Surrogate-model predictions

| Formula | Theory | Remark | Ideal work of separation (W_sep) [J m-2] |
|---|---|---|---|
| orthorhombic BaAg2(011)/cubic SrHg(110) junction | ML-predicted r2SCAN+rVV10 | - | 1.08 |
| Fm-3m NdSe(100) on P6/mmm YCu5(0001) | ML-predicted r2SCAN+rVV10 | - | 1.72 |
| Pa-3 PdSb2(100) on Im-3m Fe(100) | ML-predicted r2SCAN+rVV10 | - | 2.43 |
| cubic V(110)/monoclinic TaTe2(20-1) junction | ML-predicted r2SCAN+rVV10 | - | 1.97 |
| hexagonal Ta5N6(0001)/cubic KCl(100) junction | ML-predicted r2SCAN+rVV10 | this method failed a lab check: work of separation | 0.87 |
| Pm-3m VRh3(111) on F-43m ZnS(110) | ML-predicted r2SCAN+rVV10 | this method failed a lab check: work of separation | 1.93 |
| monoclinic MoTe2(001)/cubic CdTe(111)A junction | ML-predicted r2SCAN+rVV10 | this method failed a lab check: work of separation | 0.27 |
| Fm-3m Ir(110) on Pnma MoO3(100) | ML-predicted r2SCAN+rVV10 | this method failed a lab check: work of separation | 1.7 |